Machine-learning estimates, not calculations

ML-estimated r2SCAN+rVV10 gives TaIr₃ (110) deposited on NbRu (110) an ideal work of separation of 5.44 J/m2.
ML-estimated r2SCAN+rVV10 predicts that Fm-3m TiC(100) on Fm-3m Li3Sb(110) (remark: this method failed a lab check: work of separation) has an ideal work of separation of 1.03 J/m2.
ML-estimated r2SCAN+rVV10 gives gold (111)/La-terminated lanthanum oxyorthosilicate (010) (remark: this method failed a lab check: a work of adhesion's change between two substrates) an ideal work of separation of 0.88 J/m2.
ML-estimated r2SCAN+rVV10 gives CuZn (110)/Y-terminated yttrium diboride (0001) (remark: this method has passed no lab check, and failed one on pairs that react) an ideal work of separation of 2.61 J/m2.
ML-estimated r2SCAN+rVV10 gives thorium monotelluride (110) deposited on thulium (0001) an ideal work of separation of 2.03 J/m2.
ML-estimated r2SCAN+rVV10 predicts that NbAu₂ (101̄0) deposited on V₃B₂ (110) has an ideal work of separation of 5.29 J/m2.
ML-estimated r2SCAN+rVV10 predicts that P63/mmc Hf(0001) on R-3m CaCN2(01-12) (remark: this method failed a lab check: work of separation) has an ideal work of separation of 1.38 J/m2.
ML-estimated r2SCAN+rVV10 gives CoPt (101) deposited on triclinic HZO (101) [baddeleyite (-101)] (remark: this method failed a lab check: work of separation) an ideal work of separation of 1.22 J/m2.
ML-estimated r2SCAN+rVV10 predicts that t-HfO₂ (001) deposited on silica (110) [I4̄2d] has an ideal work of separation of 2.72 J/m2.
ML-estimated r2SCAN+rVV10 gives gold (110) deposited on barium indate (100) (remark: this method failed a lab check: work of separation) an ideal work of separation of 1.66 J/m2.
ML-estimated r2SCAN+rVV10 gives IrGe (101) deposited on AuSn (101̄0) an ideal work of separation of 1.99 J/m2.
ML-estimated r2SCAN+rVV10 predicts that R-3m PdCoO2(01-12) on Im-3m Na(111) has an ideal work of separation of 1.59 J/m2.
ML-estimated r2SCAN+rVV10 gives ruthenium aluminide (110) deposited on titanium nitride (100) an ideal work of separation of 2.75 J/m2.
ML-estimated r2SCAN+rVV10 gives barium zincate (011̄2) deposited on Ba₂PdF₆ (100) an ideal work of separation of 1.18 J/m2.
ML-estimated r2SCAN+rVV10 gives cobalt disilicide (110) deposited on barium antimonate (101̄2) (remark: this method failed a lab check: work of separation) an ideal work of separation of 1.85 J/m2.
ML-estimated r2SCAN+rVV10 predicts that ditungsten boride (001) deposited on ruthenium aluminide (100) has an ideal work of separation of 6.29 J/m2.